Machine-learning estimates, not calculations

Pm-3m NdZn(100) deposited on Pnma Ir2Si(001) | estimated r2SCAN+rVV10 | work of interfacial separation: 3.89 J m-2
Pm-3m SrMg(110) on Fm-3m Pb(100) | estimated r2SCAN+rVV10 | work of interfacial separation: 1.26 J m-2
P-6m2 zirconium monotelluride (10-10) deposited on Pca21 cobalt sulfarsenide (010) | estimated r2SCAN+rVV10 (remark: this method failed a lab check: work of separation) | work of interfacial separation: 1.33 J m-2
P6/mmm aluminum diboride (10-11) deposited on P6/mmm LaGa2(10-12) | estimated r2SCAN+rVV10 | work of interfacial separation: 1.84 J m-2
P4/mmm TiAlN2(001) [rock salt (100)] deposited on I4/mcm dihafnium silicide (101) | estimated r2SCAN+rVV10 | work of interfacial separation: 2.22 J m-2
rock salt-type potassium chloride (110) covered by lanthanum(111) | estimated r2SCAN+rVV10 (remark: this method failed a lab check: a work of adhesion's change between two substrates) | work of separation (WoS): 0.66 J m-2
I41md niobium arsenide (001) deposited on I4/mmm diplatinum silicide (101) | estimated r2SCAN+rVV10 | work of interfacial separation: 4.13 J m-2
I41/amd tin(110) deposited on Fd-3m YIr2(110) | estimated r2SCAN+rVV10 | work of interfacial separation: 3.09 J m-2
Cmcm titanium disilicide (010) deposited on P63/mmc manganese bismuth (10-10) | estimated r2SCAN+rVV10 | work of interfacial separation: 1.75 J m-2
Pnma diniobium carbide (100) deposited on R-3m sodium lutetium sulfide (0001) | estimated r2SCAN+rVV10 (remark: this method failed a lab check: work of separation) | work of interfacial separation: 1.27 J m-2
Fm-3m scandium monoselenide (100) deposited on P6/mmm yttrium diboride (11-20) | estimated r2SCAN+rVV10 | work of interfacial separation: 2.07 J m-2
I4/m Ti4O5(101) deposited on Pm-3m Ti3AlC(100) | estimated r2SCAN+rVV10 | work of interfacial separation: 3.36 J m-2
Fm-3m lithium chloride (100) deposited on F-43m TaRuSb(110) | estimated r2SCAN+rVV10 | work of interfacial separation: 0.61 J m-2
Pnma GeSe(001) on Cmc21 Cs2S3(010) | estimated r2SCAN+rVV10 | work of interfacial separation: 0.31 J m-2
ruthenium diboride-type ruthenium diboride (210) covered by nickel(111) | estimated r2SCAN+rVV10 (remark: this method has passed no lab check, and failed one on pairs that react) | work of separation (WoS): 4.03 J m-2
indium oxide (01−12) (corundum type) covered by molybdenum(110) | estimated r2SCAN+rVV10 (remark: this method failed a lab check: a work of adhesion's change between two substrates) | work of separation (WoS): 3.04 J m-2
P-3m1 Sb2Te(0001) deposited on P63/mmc osmium(0001) | estimated r2SCAN+rVV10 | work of interfacial separation: 2.02 J m-2
P63/mmc cobalt(10-11) deposited on I-42d copper aluminum ditelluride (103) | estimated r2SCAN+rVV10 (remark: this method failed a lab check: work of separation) | work of interfacial separation: 2.1 J m-2
Fm-3m Th(100) on I4/mcm Mo5Si3(101) | estimated r2SCAN+rVV10 | work of interfacial separation: 3.38 J m-2
Pm-3m AuZn(111) deposited on Fd-3m LuIr2(111) | estimated r2SCAN+rVV10 | work of interfacial separation: 3.22 J m-2
P4/nmm PrOCl(001) on P4mm BaTiO3(100) | estimated r2SCAN+rVV10 | work of interfacial separation: 0.68 J m-2
Fm-3m cesium hexachloroplumbate(IV) (111) deposited on Fd-3m silicon(111) | estimated r2SCAN+rVV10 | work of interfacial separation: 1.93 J m-2
P63/mmc titanium(0001) deposited on Fm-3m scandium dodecaboride (110) | estimated r2SCAN+rVV10 | work of interfacial separation: 5.97 J m-2
zircon-type scandium phosphate (100) covered by chromium(110) | estimated r2SCAN+rVV10 (remark: this method failed a lab check: a work of adhesion's change between two substrates) | work of separation (WoS): 0.94 J m-2
P-421c tetrapalladium sulfide (001) deposited on Pm-3n Nb3Te(110) | estimated r2SCAN+rVV10 | work of interfacial separation: 5.39 J m-2
anti-CdI2-type diniobium carbide (0001) covered by palladium(001) | estimated r2SCAN+rVV10 (remark: this method has passed no lab check, and failed one on pairs that react) | work of separation (WoS): 5.61 J m-2
Pm-3n V3Sb(110) deposited on P-4m2 AlGaAs2(112) [zincblende (110)] | estimated r2SCAN+rVV10 (remark: this method failed a lab check: work of separation) | work of interfacial separation: 3.51 J m-2
Cmcm Fe3Al2Si4(010) deposited on I4/mmm zirconium trialuminide (101) | estimated r2SCAN+rVV10 | work of interfacial separation: 3.08 J m-2
F-43m NiMnSb(111) deposited on Pmn21 Cu3AsS4(010) | estimated r2SCAN+rVV10 (remark: this method failed a lab check: work of separation) | work of interfacial separation: 2.56 J m-2
P63/mmc indium monoselenide (0001) deposited on P63/mmc thallium indium disulfide (0001) | estimated r2SCAN+rVV10 | work of interfacial separation: 0.24 J m-2
P63/mmc technetium(10-11) deposited on Fm-3m silver(110) | estimated r2SCAN+rVV10 | work of interfacial separation: 2.97 J m-2
Fm-3m Ag(100) on Pm-3m ScAl3(111) | estimated r2SCAN+rVV10 | work of interfacial separation: 2.23 J m-2